Estimates for ideal, clean interfaces

Fd-3m HfMo2(110) on P4/mmm CoPt(101)
functional: ML-estimated r²SCAN+rVV10
interfacial work of separation: 4.43 J m⁻²

Fm-3m Fe3Al(100) on Fm-3m BaO(100)
functional: ML-estimated r²SCAN+rVV10
remark: this method failed a lab check: work of separation
interfacial work of separation: 1.49 J m⁻²

Fm-3m TmN(100) on P-3m1 La2O2Se(01-11)
functional: ML-estimated r²SCAN+rVV10
interfacial work of separation: 0.81 J m⁻²

Fd-3m Bi2Ir2O7(100) on Pna21 MgSiN2(010)
functional: ML-estimated r²SCAN+rVV10
remark: this method failed a lab check: work of separation
interfacial work of separation: 2.15 J m⁻²

C2 Ni5Ge3(100) on Fm-3m Ca(111)
functional: ML-estimated r²SCAN+rVV10
interfacial work of separation: 2.49 J m⁻²

P6/mmm YCu5(0001) on Im-3m Li(100)
functional: ML-estimated r²SCAN+rVV10
interfacial work of separation: 2.11 J m⁻²

P63/mmc Nb2AlC(0001) on P-3m1 MgCl2(0001)
functional: ML-estimated r²SCAN+rVV10
remark: this method failed a lab check: work of separation
interfacial work of separation: 0.27 J m⁻²

P-4m2 CdZnTe2(100) [zincblende (110)] on Pm-3m KHgF3(100)
functional: ML-estimated r²SCAN+rVV10
interfacial work of separation: 1.1 J m⁻²

Im-3m Mo(110) on Pnma TiSi(001)
functional: ML-estimated r²SCAN+rVV10
interfacial work of separation: 3.95 J m⁻²

Fm-3m LiI(100) on R-3m Ba3As2O8(0001)
functional: ML-estimated r²SCAN+rVV10
interfacial work of separation: 0.31 J m⁻²

P6222 TaGe2(0001) on Pa-3 CuS2(100)
functional: ML-estimated r²SCAN+rVV10
interfacial work of separation: 1.68 J m⁻²

Pmmn Ag3Sn(001) on P63/mmc Ti2AlN(10-10)
functional: ML-estimated r²SCAN+rVV10
interfacial work of separation: 1.97 J m⁻²

I4/mmm TiH2(101) on R-3c LaAlO3(01-12)
functional: ML-estimated r²SCAN+rVV10
remark: this method failed a lab check: work of separation
interfacial work of separation: 1.27 J m⁻²

Pmmn RuB2(110) on Cmcm ScSi(010)
functional: ML-estimated r²SCAN+rVV10
interfacial work of separation: 2.74 J m⁻²

Fm-3m ZrB12(110) on P63/mmc NbSe2(0001)
functional: ML-estimated r²SCAN+rVV10
interfacial work of separation: 1.62 J m⁻²

Fd-3m YNi2(111) on P-3m1 BaMg2Bi2(0001)
functional: ML-estimated r²SCAN+rVV10
remark: this method failed a lab check: work of separation
interfacial work of separation: 2.09 J m⁻²